Machine-learning estimates.

When orthorhombic Cu4Ge2Pr3Sn2 (No. 71) is calculated with ML-DFT-PBEsol, the intrinsic resistivity at 300 K is 23.2 uOhm cm.
When ThSe2Cl2 in bilayer form is calculated with ML-r2SCAN+rVV10 (remark: this method failed a lab check), the reversible work of separation per unit interface area is 0.230 J/m^2.
When cubic OThZr (No. 216) is calculated with ML-DFT-r2SCAN, the intrinsic resistivity at 300 K is 37.0 uOhm cm.
When the TaN(100)/1L-GaS junction is calculated with ML-r2SCAN+rVV10 with HSE06 band edges (remark: this method failed a lab check), the Schottky barrier Φn is 0.68 eV.
When monoclinic AuGa3Pd2 (No. 12) is calculated with ML-DFT-r2SCAN, the formation enthalpy is -0.43 eV/atom.
We ran ML-DFT-r2SCAN on monoclinic S5TiV3 (No. 12) and found that its formation enthalpy is -1.39 eV/atom.
When a crystalline Al3Pt/amorphous Al2O3 stack is calculated with ML-DFT-r2SCAN (remark: a learned potential made the glass), the work of separation W_sep without relaxation is 1.97 J/m^2.
When monoclinic Ga3In4Li7MgO15 (No. 12) is calculated with ML-DFT-r2SCAN, the bulk modulus is 125 GPa.
We ran ML-HSE06 with spin–orbit coupling on GaAs/In0.0625Al0.9375As on InP(110) (remark: this method failed a lab check) and found that its VBM of the first layer relative to the second layer is 0.52 eV.
We ran ML-DFT-r2SCAN on tetragonal Ga2H8Sr (No. 102) and found that its electron effective mass is 0.65 m0.
When CdS(0001)B [P63mc] on a TlF(001) [Pbcm] substrate is calculated with ML-r2SCAN+rVV10 (remark: this method failed a lab check), the work of separation (WoS) is 0.58 J/m^2.
We ran ML-DFT-r2SCAN on monoclinic Au3Ba2CrGa4Rh3Ta (No. 8) and found that its estimated energy band gap is 0.00 eV.
We ran ML-DFT-r2SCAN on amorphous GeSeS (atomic ratio Ge:Se:S = 6:65:29) (remark: a learned potential made the glass) and found that its static dielectric constant ε0 is 6.70.
We ran ML-DFT-r2SCAN on a-SiO2/(Ca,Th)Ox/a-HfO2 (Ca:Th = 75:25 in the interlayer) (remark: a learned potential made the glass; this method failed a lab check; the HfO2 is largely crystalline) and found that its Vth change is -0.771 V.
When Bi(01-12) [R-3m] on top of HfS3(001) [P21/m] is calculated with ML-r2SCAN+rVV10 with HSE06 band edges (remark: this method failed a lab check), the Schottky barrier Φn is 0.10 eV.
When Fm-3m GeTe(111) on R-3m CaGa2As2(11-20) is calculated with ML-r2SCAN+rVV10 with HSE06 band edges, the VBM of the film relative to the substrate is -0.57 eV.